Learned estimates of DFT results for known or invented materials:

| Compound | Space group | System | Theory | Remark | Result |
|---|---|---|---|---|---|
| monoclinic Zr2S3 | C2/m | - | ML-r2SCAN meta-GGA | - | shear modulus 52 GPa |
| rhombohedral plutonium(III) oxide (Pu2O3) | R-3c | - | ML-HSE06 hybrid DFT | - | estimated band gap 1.78 eV |
| Ca3Ga2N4 | Pnna | - | ML-HSE06 hybrid DFT | - | estimated band gap 3.08 eV |
| orthorhombic In8La14Ge3N26 | Cmc21 | - | ML-r2SCAN meta-GGA | - | formation energy -0.95 eV per atom |
| K2Li2USe2S2 | R3m | - | ML-r²SCAN+rVV10 | - | estimated band gap 0.62 eV |
| hexagonal CuDy3GeSe7 | P63 | magnesium-for-copper substitution (Mg_Cu) | ML-r²SCAN with HSE06 band edges | further charges may be stable; 4f levels left out | transition level above valence band (+1/0) 2.04 eV |
| amorphous B66Mg34 oxide | - | - | ML-r²SCAN+rVV10 | a learned potential made the glass | Young's modulus 68 GPa |
| In0.125Ga0.875As0.9375P0.0625/Ga0.6875Al0.3125As heterojunction grown on Ge(110) | - | - | ML-HSE06+SOC | this method failed a lab check | electron barrier from the first layer into the second 0.32 eV |
| Fm-3m Ag(100) on Pnma BeAl2O4(010), fit 2 | - | - | ML-r²SCAN+rVV10 with HSE06 band edges | this method failed a lab check | electron barrier 3.73 eV |
| hexagonal TiY2N2 | P63/mmc | (0001)-oriented surface | ML-r2SCAN meta-GGA | - | work function 4.07 eV |
| trigonal Al2Mg2O5 | P-3m1 | oxygen vacancy (V_O) | ML-HSE06 hybrid DFT | further charges may be stable | transition level above valence band (+1/0) 3.22 eV |
| tetragonal lutetium arsenate (LuAsO4) | I41/a | native arsenic interstitial (As_i) | ML-r²SCAN with HSE06 band edges | further charges may be stable | transition level above valence band (0/-1) 4.29 eV |
| YGe contact on AlP(110) | - | - | ML-r2SCAN meta-GGA | - | interface energy -0.14 J/m² |
| rhombohedral NaN6 | R-3m | - | ML-r2SCAN meta-GGA | - | bulk modulus 22.0 GPa |
| crystalline Pd3TaN4/Al2O3 interface | - | - | ML-r2SCAN meta-GGA | a learned potential made the glass; this method failed a lab check | effective work function 4.45 eV |
| Ba2SnS4 | Pnma | (100) surface, from the bulk band edges | ML-HSE06 hybrid DFT | - | ionization potential 5.75 eV |
| orthorhombic Al2CaTeO6 | Pmm2 | (120)-oriented surface, from the bulk band edges | ML-r2SCAN meta-GGA | - | ionization potential 6.41 eV |
| melt-quenched amorphous Si0.64Sr0.36O1.055N0.39 | - | - | an ML model of a learned potential | - | density 3.38 g/cm³ |
| orthorhombic Sc2FeYO6 | Pnma | - | ML-r²SCAN+U | - | mean electron effective mass 15.4 electron masses |
| amorphous Si33H48N19 at 1.639 g/cm³ | - | - | ML-r²SCAN+rVV10 | a learned potential made the glass | Young's modulus 34.8 GPa |
| orthorhombic Co3FeLa2 | Cmcm | (110)-oriented surface | ML-RPBE | - | adsorption energy of NH by RPBE -0.83 eV |
| cubic AuMgSb | F-43m | - | ML-r²SCAN+rVV10 | - | bulk modulus 81 GPa |
| monoclinic Ra2BaF6 | P2/m | - | ML-r2SCAN meta-GGA | without LO-TO splitting | highest zone-center phonon frequency 314 cm⁻¹ |
| amorphous Zn60Ge20Ni20 oxide | - | - | ML-r2SCAN meta-GGA | a learned potential made the glass | static dielectric constant 11.8 |